Task: estimate the ML-r²SCAN result for amorphous Ta53Si47 oxynitride with 39% N (remark: a learned potential made the glass).
Answer: formation energy per atom -2.08 eV per atom

Q: What does ML-r2SCAN+D3 give for Ga10Ge36S43Sb11 glass (remark: a learned potential made the glass)?
A: The formation energy per atom is -0.21 eV per atom.

Task: estimate the ML-r2SCAN+D3 result for As5S62Se19Si14 glass (remark: a learned potential made the glass).
Answer: formation energy per atom -0.20 eV per atom

Q: What does ML-r²SCAN give for SiTaOxNy glass (Si:Ta = 82:18, O:N = 90:10) (remark: a learned potential made the glass)?
A: The formation energy per atom is -2.68 eV per atom.

Q: What does ML-r2SCAN+D3 give for amorphous Si31Ge4Ga14S51 (remark: a learned potential made the glass)?
A: The formation energy per atom is -0.42 eV per atom.

Q: What does ML-r²SCAN give for SiAlOxNy glass (Si:Al = 72:28, O:N = 94:6) (remark: a learned potential made the glass)?
A: The formation energy per atom is -2.81 eV per atom.

Task: estimate the ML-r2SCAN+D3 result for Ge19Sb5Se76 glass (remark: a learned potential made the glass).
Answer: formation energy per atom -0.11 eV per atom

Q: What does ML-r²SCAN give for Si0.48Y0.32Mg0.2O1.64 glass (remark: a learned potential made the glass)?
A: The formation energy per atom is -3.23 eV per atom.